These calculated values have been blurred a little, so none is exact

approximate HSE06 run on monoclinic HfO2 (P21/c), single N interstitial and one H atom in an interstitial position on neighbouring sites (remark: H_i–N_i(-2) can rearrange into a lower defect; the host may rearrange around H_i–N_i(-2); H_i–N_i can rearrange into a lower defect) finished: E(0/-2) − E_VBM = 3.48 eV
approximate HSE06 run on HfZrO4 (Pc), nearest-neighbor pair of substitutional Y on the Zr sublattice and W in place of one Hf atom, an ordered alloy finished: thermodynamic charge transition level (0/-1) from the valence band = 3.53 eV